README: all listed values are machine-learned estimates of what the stated method would give and should not be cited as calculations or measurements. Some random noise has been added.

With exchange and correlation described by estimated r2SCAN, the interfacial dopant segregation energy for the ScRh3/Si(001) heterointerface hosting a single Na interstitial (remark: an idealized interface) is -0.59 eV.
For one C atom in an interstitial position sitting between the Er5Si3 (Mn5Si3 type) film and the Si(001) surface (remark: an idealized interface), the dopant segregation energy (best interface site relative to the semiconductor interior, negative if the interface is preferred) expected from estimated r2SCAN is about -2.7 eV.
When TiSb on Si(001) with the Li_i defect at the interface (remark: an idealized interface) is treated with estimated r2SCAN, the best-site segregation energy (interface minus semiconductor interior) is -0.6 eV.
Note that the estimated r2SCAN interface segregation energy for Na (bcc) on Si(001) with an interstitial Cl atom at the interface (remark: an idealized interface) is about -6.9 eV.
Modelling one H atom in an interstitial position at the plane of contact between ScGe and Si(110) (remark: an idealized interface) with estimated r2SCAN, one finds that the interfacial segregation energy is -1.4 eV.
Our estimated r2SCAN estimate of the segregation energy (dopant energy at the best interface site minus that inside the semiconductor) for Sn on the Si sublattice in the interfacial region of Ru (hcp)/Si(111) (remark: an idealized interface) is -0.26 eV.
The entry for substitutional Mg sitting between the ZrW2 film and the Si(001) surface (remark: an idealized interface) records the estimated r2SCAN minimum segregation energy (interface minus semiconductor interior, at the most favourable site) as -2.9 eV.
Estimated r2SCAN dopant segregation energy (positive if the dopant prefers the semiconductor interior to every interface site) for one Nb atom in an interstitial position at the boundary between Si(111) and a film of AgZn (remark: an idealized interface): -1.9 eV.
The value we adopt for the estimated r2SCAN segregation energy per atom (most stable interface position minus a position inside the semiconductor) of the amorphous La0.8Si0.2O1.6/Si(001) interface with a substitutional C atom (remark: an idealized interface; a learned potential made the glass) is -0.60 eV.
Question: For Be occupying one Si site at the plane of contact between Pb (fcc) and Si(111) (remark: an idealized interface), what is the segregation energy (energy change on moving the dopant from inside the semiconductor to its most stable interface site) in estimated r2SCAN? Answer: -1.04 eV.
Property: interfacial segregation energy (energy at the preferred interface site, taking the semiconductor interior as zero); system: Co at an interstitial site at the boundary between Si(111) and a film of Mo3Ge (remark: an idealized interface); estimated r2SCAN value: -2.3 eV.
Applied to interstitial Cr at the Cr3Si/Si(001) interface (remark: an idealized interface), estimated r2SCAN gives the best-site segregation energy as about -2.4 eV.
The estimated r2SCAN interface segregation energy for an extra Ru atom between lattice sites at an interface site in the ScGe (CrB type)/Si(110) stack (remark: an idealized interface) is -3.1 eV.
At the estimated r2SCAN level, the bulk-to-interface transfer energy (dopant energy at the best interface site minus that in the semiconductor) for interstitial Sc at the plane of contact between amorphous Hf0.6Mg0.4O1.6 and Si(001) (remark: an idealized interface; a learned potential made the glass) is -4.4 eV.
Based on estimated r2SCAN, the best-site segregation energy (interface minus semiconductor interior) for one N atom in place of a host Si atom at the buried interface of amorphous Ga2O3-covered Si3Ge(001) (remark: an idealized interface; a learned potential made the glass) is estimated at about -1.3 eV.
In estimated r2SCAN, the interfacial dopant segregation energy associated with substitutional S on the Si site placed at the amorphous HfO2-on-Si(001) interface (remark: an idealized interface; a learned potential made the glass) is -1.37 eV.
Estimated r2SCAN puts the bulk-to-interface transfer energy (dopant energy at the best interface site minus that in the semiconductor) for substitutional Be at the junction of Er3Si5 (AlB2 type with ordered vacancies) and Ge(001) (remark: an idealized interface) at -1.6 eV.
The estimated r2SCAN data give the best-site segregation energy (interface minus semiconductor interior) for N occupying one Si site in the interfacial region of amorphous SrO/SiGe(001) (remark: an idealized interface; a learned potential made the glass) as -1.3 eV.
